crystal & symmetry & case & method & remark & result \\
\hline
perovskite lanthanum tantalum oxynitride & Imma & single La ↔ N site swap, charge: 0 & ML-DFT (r2SCAN) & - & energy required to interchange two atoms on nearby lattice sites 10.15 eV \\
GaF$_3$(01$\bar{1}$2)/SiO$_2$(100) [P4$_1$2$_1$2] & - & - & ML-r2SCAN+rVV10 with HSE06 band edges & - & VBO (GaF$_3$ − SiO$_2$) -2.19 eV \\
Zr (zirconium) & P6$_3$/mmc & Mo as a dilute alloying solute & ML-DFT (r2SCAN) & - & dissolution energy from the elemental solute 1.24 eV \\
LaPt$_2$Al (10$\bar{1}$0) & P6$_3$/mmc & - & ML-DFT (r2SCAN) & - & vacuum work function 3.62 eV \\
Bi$_2$Te$_3$ (dibismuth tritelluride) & Cc & - & an ML model of a calculation of effective masses (r2SCAN on HSE06's structure, without spin-orbit coupling) & - & average effective mass of holes 0.38 m0 \\
amorphous Ta60Nb36Zr4 oxide & - & - & ML-DFT (r2SCAN) & a learned potential made the glass & static k value 20.7 \\
Ba$_2$SiO$_4$ (dibarium silicate) & Pnma & aluminum replacing silicon & ML-hybrid DFT (HSE06) & further charges may be stable & trap level E$_t$ − E$_v$ (0/1+) 0.49 eV \\
Al$_5$Cr$_5$Mo$_3$W$_2$ & C2/m & - & ML-DFT (r2SCAN) & - & Drude plasma frequency 2.11 eV \\
a-SiO$_2$/a-HfO$_2$ (oxide layer: 75% Ag + 25% Ga) & - & - & ML-DFT (r2SCAN) & a learned potential made the glass; this method failed a lab check; the HfO2 is largely crystalline & threshold voltage shift ΔV$_{th}$ -0.795 V \\
TiSiTe$_4$ & P1 & - & ML-r2SCAN, over all directions & - & electron band mass 0.86 m0 \\
Pr$_2$Au$_3$In$_5$ & Cmc2$_1$ & - & ML-DFT (r2SCAN) & - & resistivity ρ at 300 K 57 uOhm cm \\
ScCr$_2$InO$_6$ & P2 & - & ML-r2SCAN+U+rVV10 & - & B$_0$ 211 GPa \\
ML WSSe (Se side down) in contact with Ru(10$\bar{1}$1) & - & - & ML-r2SCAN+rVV10 & - & ideal work of separation (unrelaxed) 1.33 J/m² \\
Fm-3m LaH2(111) on F-43m ZnS(100) & - & - & ML-r2SCAN+rVV10 & this method failed a lab check & work of separation W$_{sep}$ 1.54 J/m² \\
C15H11N3O3 & Cc & interstitial H & ML-hybrid DFT (HSE06) & further charges may be stable & trap level E$_t$ − E$_v$ (0/1+) 1.31 eV \\
NiAlMnO$_4$ & Imma & temperature: 300 K & ML-DFT (r2SCAN) & - & isotopically pure κ$_{ph}$ 23.9 W m-1 K-1 \\